Predictions of a model fitted to DFT (not simulated directly)

When BaBrF6P (space group No. 160) is calculated with ML-r2SCAN + SOC, the SOC-corrected r2SCAN band gap is 5.52 eV. We ran ML-r2SCAN + SOC on C4Mg2MoNa6O16 (space group No. 203) and found that its SOC-corrected r2SCAN band gap is 3.51 eV. When LaRb3Sc2Se6 (space group No. 12) is calculated with ML-r2SCAN + SOC, the SOC-corrected r2SCAN band gap is 1.93 eV. When F48Ge3NiS8 (space group No. 12) is calculated with ML-r2SCAN + SOC, the SOC-corrected r2SCAN band gap is 3.17 eV. When PdGeO3 (space group R-3c) is calculated with ML-r2SCAN + SOC, the SOC-corrected r2SCAN band gap is 0.87 eV. When N2NdOTa (space group No. 69) is calculated with ML-r2SCAN + SOC (remark: 4f levels left out), the SOC-corrected r2SCAN band gap is 0.96 eV. When La2S5SrZn (space group No. 140) is calculated with ML-r2SCAN + SOC, the SOC-corrected r2SCAN band gap is 1.72 eV. When I4KLa (space group No. 10) is calculated with ML-r2SCAN + SOC, the SOC-corrected r2SCAN band gap is 2.69 eV. When Ag3GaO8P2 (space group No. 12) is calculated with ML-r2SCAN + SOC, the SOC-corrected r2SCAN band gap is 1.91 eV. We ran ML-r2SCAN + SOC on CsCaBr3 (space group P4/mbm) and found that its SOC-corrected r2SCAN band gap is 5.16 eV. We ran ML-r2SCAN + SOC on Y2O2(SO4) (space group I-42m) and found that its SOC-corrected r2SCAN band gap is 5.90 eV. We ran ML-r2SCAN + SOC on CsCu2NaS4Zr (space group No. 3) and found that its SOC-corrected r2SCAN band gap is 2.20 eV.